formula	symmetry	method	ħω_p,min [eV]
Ba2AuCu3	Fmmm	ML-r2SCAN	3.24
Pt7Rh3	C2/m	ML-r2SCAN	6.40
Ca17LaZn2Sn	P3m1	ML-r2SCAN	1.32
W3Ni4Pt2	C2/m	ML-r2SCAN	2.57
Cs3P2	C2/c	ML-r2SCAN+rVV10	0.46
CCa₂SbTi	P4/mmm, No. 123	ML-r2SCAN	1.57
BaScPt10	Pmmm	ML-r2SCAN	4.03
Ca₄Ta₃	C2/m, No. 12	ML-r2SCAN	1.49
ScIn4AgGa2	P4/mmm	ML-r2SCAN	4.83
AgSrZn₂	Pnma, No. 62	ML-r2SCAN	2.59
As₄Ba₃Ga₂	C2/m, No. 12	ML-r2SCAN+rVV10	0.46
Au₅Sb₂Zn	I4/mcm, No. 140	ML-r2SCAN	5.01
Ce₄Ge₃Sn₃Ti₂	P6̄2m, No. 189	ML-r2SCAN	1.33
Co₃Cu₂La₃	Cmcm, No. 63	ML-r2SCAN	1.38
CuMnTi₃Zr₃	I4/mmm, No. 139	ML-r2SCAN	2.11
Au₂Cu₉Zn	P4/mmm, No. 123	ML-r2SCAN	7.67
BaSn	Cmcm, No. 63	ML-r2SCAN	1.13
YPt5In2	I4/mmm	ML-r2SCAN	3.78
CuMn₃Zr₄	Pmm2, No. 25	ML-r2SCAN	1.48
AuGaSr₂Zn₆	C2/m, No. 12	ML-r2SCAN	3.18
Ca₂GaPt₇Si₃	I4̄m2, No. 119	ML-r2SCAN	1.36
Au₂Ru₃	Immm, No. 71	ML-r2SCAN	3.83
B₂Cu₄Ta	Cmmm, No. 65	ML-r2SCAN	5.21
As₄S₃Y₈	C2/m, No. 12	ML-r2SCAN+rVV10	2.83
MnO₂Pd₈	C2/m, No. 12	ML-r2SCAN	2.38
AlNi₇Si₃Sr₂	I4̄m2, No. 119	ML-r2SCAN	1.44
BiGa₂Hf	P4/mmm, No. 123	ML-r2SCAN	5.89
AgNbSi₃	Cmcm, No. 63	ML-r2SCAN	2.11
N₂OU₂	I4/mmm, No. 139	ML-r2SCAN	0.79
Ag₃TiW₃Zn₃Zr₁₂	Cm, No. 8	ML-r2SCAN	1.65
ThRhPd2	Cmcm	ML-r2SCAN+rVV10	3.15
In₁₇La₂	R3̄m, No. 166	ML-r2SCAN	4.17